Estimated by a model fitted to DFT

1. tetragonal TaP(001)/ε-Cu15Si4(100) stack: ML-predicted r2SCAN+rVV10 interface separation energy 4.1 J/m²
2. rhombohedral Zr3O(10-11)/tetragonal Cu2WS4(001) stack: ML-predicted r2SCAN+rVV10 (remark: this method failed a lab check: work of separation) interface separation energy 1.8 J/m²
3. monoclinic Pt3Si(10-1)/bcc Li(110) stack: ML-predicted r2SCAN+rVV10 interface separation energy 2.9 J/m²
4. Ga(010) on a Ti-terminated Ti2SnC(0001) (211 MAX structure) substrate: ML-predicted r2SCAN+rVV10 (remark: this method has passed no lab check, and failed one on pairs that react) work of interfacial separation per unit area 3.6 J/m²
5. Ir(001) on a Ni2B(112) (CuAl2 structure) substrate: ML-predicted r2SCAN+rVV10 (remark: this method has passed no lab check, and failed one on pairs that react) work of interfacial separation per unit area 4.9 J/m²
6. rhombohedral Y2C(0001)/L10 MnPt(101) stack: ML-predicted r2SCAN+rVV10 interface separation energy 3 J/m²
7. cubic ZrB12(110)/hexagonal AlB2(0001) stack: ML-predicted r2SCAN+rVV10 interface separation energy 3.1 J/m²
8. P4/mmm TiAl(001) on Fm-3m ScS(100): ML-predicted r2SCAN+rVV10 interface separation energy 2.2 J/m²
9. I4/mmm TiAl3(112) on P-3m1 La2O3(01-11): ML-predicted r2SCAN+rVV10 (remark: this method failed a lab check: work of separation) interface separation energy 1.2 J/m²
10. bcc W(111)/tetragonal NbPd3(101) stack: ML-predicted r2SCAN+rVV10 interface separation energy 5.6 J/m²
11. I4/mcm Ta2Ni(211) on I4/mmm HfH2(101): ML-predicted r2SCAN+rVV10 interface separation energy 3.6 J/m²
12. orthorhombic ZrGe2(010)/tetragonal BaO2(001) stack: ML-predicted r2SCAN+rVV10 (remark: this method failed a lab check: work of separation) interface separation energy 4.1 J/m²
13. trigonal Co2AlSi2(0001)/antifluorite Rh2P(111) stack: ML-predicted r2SCAN+rVV10 interface separation energy 3.7 J/m²
14. Ni(001) on a Ti2N(101) (anti-rutile structure) substrate: ML-predicted r2SCAN+rVV10 (remark: this method has passed no lab check, and failed one on pairs that react) work of interfacial separation per unit area 3.9 J/m²
15. R-3m Bi(01-12) on Pnma CaZrO3(100): ML-predicted r2SCAN+rVV10 (remark: this method failed a lab check: work of separation) interface separation energy 0.5 J/m²
16. Zn(0001) on a TiO2(001) (brookite structure) substrate: ML-predicted r2SCAN+rVV10 (remark: this method failed a lab check: a work of adhesion's change between two substrates) work of interfacial separation per unit area 0.7 J/m²